formula  functional  remark  result
AuGa on InAs(001)  ML-r2SCAN with HSE06 band edges  this method failed a lab check  n-SBH -0.3 eV
Si0.5Ge0.5/Si0.125Ge0.875 on Ge(110)  ML-HSE06 + spin-orbit coupling  this method failed a lab check  conduction-band offset (Si0.125Ge0.875 minus Si0.5Ge0.5) 0.1 eV
Ga(010) on CaF2(110)  ML-r2SCAN+rVV10  this method failed a lab check  reversible work per unit area to separate the interface into two free surfaces 0.4 J m⁻²
melt-quenched amorphous Te-Si-As (14 at.% Si and 13 at.% As, balance Te)  an ML model of a learned potential  -  mass per unit volume 5.1 g/cm^3